ML-DFT (r2SCAN) predicts that GaMoZr₂ (space group P4/mmm) has a CIELAB lightness L* of 77.5.

ML-r2SCAN+rVV10 predicts that Mo₂TaTe₂Se₄ (space group P3m1) has a CIELAB lightness L* of 68.4.

ML-DFT (r2SCAN) predicts that Sn₃NbBa (space group Cmce) has a CIELAB lightness L* of 76.3.

ML-DFT (r2SCAN) predicts that InPdRuYb (space group F4̄3m) has a CIELAB lightness L* of 78.2.

ML-DFT (r2SCAN) gives RuPtAu (space group P3m1) a CIELAB lightness L* of 88.4.

ML-DFT (r2SCAN) predicts that AuAg₂Sr (space group R3m) has a CIELAB lightness L* of 83.1.

ML-DFT (r2SCAN) predicts that Ga₂ZnRhBa (space group P4/mmm) has a CIELAB lightness L* of 74.1.

ML-DFT (r2SCAN) gives Ta2Ru3Co (space group Cmmm) a CIELAB lightness L* of 79.8.

ML-DFT (r2SCAN) predicts that YLa2Zn2Si2 (space group Immm) has a CIELAB lightness L* of 75.0.

ML-DFT (r2SCAN) gives RhPt₃Sn₈Al₂Ca₂ (space group P4/mmm) a CIELAB lightness L* of 80.0.

ML-r2SCAN+rVV10 gives HgO₄ (space group P4/mcc) a CIELAB lightness L* of 46.9.

ML-r2SCAN+rVV10 gives Cu6Si2IrSe3 (space group C2/m) a CIELAB lightness L* of 72.5.

ML-DFT (r2SCAN) gives Ga₅Mo₂ (space group P4/mbm) a CIELAB lightness L* of 76.8.

ML-r2SCAN+rVV10 gives RuCa₅S₄ (space group C2/m) a CIELAB lightness L* of 60.5.

ML-DFT (r2SCAN) predicts that AuAl₃Ba₂Ge₄ (space group P3m1) has a CIELAB lightness L* of 74.0.

ML-DFT (r2SCAN) predicts that PdSc₇La₃Se₂S₇ (space group P2/m) has a CIELAB lightness L* of 67.0.